# Surrogate-model predictions for possibly hypothetical materials (not calculations)

| formula | symmetry | theory | predicted VBM–CBM gap [eV] |
|---|---|---|---|
| GeTe6Cl3 | R-3c, rhombohedral | ML-DFT-HSE06 | 0.36 |